ML-r²SCAN predicts that Y4AgGeRh2 [P-1] has a bulk elastic modulus of 84 GPa.
ML-r2SCAN+rVV10 with HSE06 band edges predicts that interstitial As in NiAs2O4 [P21/c] (remark: further charges may be stable) has a charge-state transition level (−/0) referenced to the VBM of 2.6 eV.
ML-r²SCAN predicts that Ag₆PtF₁₂ [R3̄] (remark: without LO-TO splitting) has an ω_max(Γ) of 550 1/cm.
ML-r²SCAN predicts that Zr₂Sn [I4/mmm] has a formation energy of -0.5 eV per atom.
ML-PBEsol gives a (100)-oriented surface of SrRhF₆ [Fm3̄m] an ionization potential (IP) of 7.3 eV.
ML-r²SCAN gives Ca2Hf2Al5AsO16 [I41/a] a hole effective mass of 7 m_e.
ML-r²SCAN predicts that a (001)-oriented surface of TlYSiO₄ [Pnma] has an ionization potential (IP) of 5.6 eV.
ML-r2SCAN+rVV10 gives glassy La₀.₈Ta₀.₂O₁.₇ (remark: a learned potential made the glass) a material density of 6.7 g/cm3.